Output of a DFT surrogate for possibly hypothetical materials.

[ML-PBEsol + SOC] HfCo2Bi (space group Fm-3m, no. 225): room-temperature resistivity = 50 μΩ-cm
[ML-PBEsol] FePt2Cu (space group P4/mmm, no. 123): room-temperature resistivity = 5.7 μΩ-cm
[ML-r²SCAN] ZrSnTe4 (space group P2/m, no. 10): room-temperature resistivity = 102 μΩ-cm
[ML-r²SCAN] Sc4BiSbPd3Ru5 (space group P4mm, no. 99): room-temperature resistivity = 21.3 μΩ-cm
[ML-r²SCAN] RhPt3Sb8 (space group P2/m): room-temperature resistivity = 22.5 μΩ-cm
[ML-PBEsol] Fe5Al2 (space group R-3m, no. 166): room-temperature resistivity = 17.5 μΩ-cm
[ML-r²SCAN] Hf2Ti2C5Se (space group P-3m1): room-temperature resistivity = 30.9 μΩ-cm
[ML-r²SCAN] IrGa2 (space group Cmcm, no. 63): room-temperature resistivity = 20.8 μΩ-cm